MgNiPdS4 (R-3m) by ML-r2SCAN+rVV10 -> formation energy -0.66 eV/atom